Values estimated by a neural network for real and hypothetical materials:

compound & method & γ_int [J/m2] \\
\hline
Sr/In2AsP(001) interface & ML-r2SCAN & -3.03 \\
V on 4H-SiC(000-1) & ML-r2SCAN & 0.77 \\
ScCu/Si(110) interface, with interfacial Se & ML-r2SCAN & -0.75 \\
Pd2B/ZnTe(001) interface & ML-r2SCAN & 0.67 \\
PdBi2/c-BN(110) interface & ML-r2SCAN & 3.63 \\
Co on AlN(10-10) & ML-r2SCAN & 3.41 \\
NbAl3/AlSb(110) interface & ML-r2SCAN & 1.42 \\
TiNi3/CdS(000-1) interface & ML-r2SCAN & 0.67 \\
LaPd5/BeTe(001) interface & ML-r2SCAN & -0.28 \\
ZrGa/InAs(001) interface & ML-r2SCAN & -0.20 \\
Hf2Ga/ZnS(001) interface & ML-r2SCAN & -0.19 \\
CaSi/ZnO(10-10) interface & ML-r2SCAN & -2.36 \\
Ni2In3/Cd2SeTe(110) interface & ML-r2SCAN & 0.71 \\
HfGa2/Ge(111) interface & ML-r2SCAN & 0.84 \\
Zr2Si/AlN(0001) interface & ML-r2SCAN & 1.99 \\
HfSi2 on InAlAs2(110) & ML-r2SCAN & 0.70 \\
Ag3In on SiGe(001) & ML-r2SCAN & 0.75 \\
Hf5Si3/BeTe(001) interface & ML-r2SCAN & 0.83 \\
CaMg2/Si(110) interface & ML-r2SCAN & 0.20 \\
V3Ir/H-terminated diamond(001) interface & ML-r2SCAN & 3.26 \\
ErAu2/Cd2SeTe(001) interface & ML-r2SCAN & -0.09 \\
PdGe/AlSb(001) interface & ML-r2SCAN & 0.39 \\
HfNi2Si2/SiGe(001) interface & ML-r2SCAN & 1.29 \\
Ni2Ga3 on ZnTe(110) & ML-r2SCAN & 1.17 \\
AuSb2/Ge(110) interface & ML-r2SCAN & 0.61 \\
PtCoO2 on GaN(000-1) & ML-r2SCAN & -1.53 \\
CoAl/Cd2SeTe(001) interface & ML-r2SCAN & 1.20 \\
HfRh3 on SiGe(110) & ML-r2SCAN & -0.58 \\
ZrGe2/AlN(10-10) interface & ML-r2SCAN & 1.81 \\
TaGe2/InAlAs2(110) interface & ML-r2SCAN & 1.19 \\
NiAs/InP(110) interface & ML-r2SCAN & 0.79 \\
Ti2N/ZnTe(110) interface & ML-r2SCAN & 1.12 \\